| compound | space group | method | absorption cross section per unit volume of a small sphere in water from 700 to 1350 nm [μm²/μm³] |
|---|---|---|---|
| AgMn4Se8 | R-3m, rhombohedral | ML-r2SCAN | 7.2 |
| AgLi6Te4 | Cmcm, orthorhombic | ML-r2SCAN | 15 |
| Pd5La2Ge | Pbam | ML-r2SCAN | 6.2 |
| V2MoNi3Ga2 | Pn-3m | ML-r2SCAN | 4.3 |
| CaScLiZn | R3m | ML-r2SCAN | 6.5 |
| ScNiAu | C2, monoclinic | ML-r2SCAN | 5.6 |
| CaPtGaIn5 | P4/mmm, tetragonal | ML-r2SCAN | 3.5 |
| Zr2InIrPt2Au3 | P4/mbm, tetragonal | ML-r2SCAN | 4.9 |
| Zr3CuB4 | Pmmm, orthorhombic | ML-r2SCAN | 6.1 |
| Zn3Cu2Au2 | C2/m, monoclinic | ML-r2SCAN | 1.6 |
| BaNdNi2O5 | P4/mmm, tetragonal | ML-r²SCAN+U | 18 |
| Y6As3Pt2Se | C2/m | ML-r2SCAN | 10 |
| LaGdMg2Al4Zn4Sb2 | R-3m, rhombohedral | ML-r2SCAN | 3.4 |
| Sr2ZrIrS6 | I4/m | ML-r2SCAN | 3.1 |
| TiNb2Se6 | C2/m, monoclinic | ML-r²SCAN+rVV10 | 7.3 |
| La4NSe2S | P2/m | ML-r²SCAN+rVV10 | 18 |
| BaLaPd5Al2 | P4/mmm, tetragonal | ML-r2SCAN | 6.7 |
| Zn3MoMn2 | P4/mmm, tetragonal | ML-r2SCAN | 4.2 |
| AlNbGeC | P-6m2, hexagonal | ML-r2SCAN | 5.0 |
| SrRuZn3 | F-43m, cubic | ML-r2SCAN | 6.8 |
| Ca3TaSi2Pt9 | P4mm, tetragonal | ML-r2SCAN | 4.2 |
| Ti2BPdIn2 | P-6m2, hexagonal | ML-r2SCAN | 5.2 |
| Au4GeBi | P4/nmm | ML-r2SCAN | 3.4 |
| Y4Ni2C5 | Pmm2, orthorhombic | ML-r2SCAN | 6.4 |
| Th2HfB6C3 | P6/mmm, hexagonal | ML-r2SCAN | 6.8 |
| Sr2NiGe2 | C2/m | ML-r2SCAN | 8.3 |
| RhTe | P63/mmc | ML-r2SCAN | 5.4 |
| Hf2TiN3 | I4/mmm, tetragonal | ML-r2SCAN | 2.0 |
| NbZnGa4Co3W2 | R-3m | ML-r2SCAN | 3.9 |
| Rb3Pt7 | Cmmm, orthorhombic | ML-r2SCAN | 5.4 |
| ThIrTi | P-62m, hexagonal | ML-r2SCAN | 4.4 |
| RuCrFe4 | F-43m, cubic | ML-r2SCAN | 3.4 |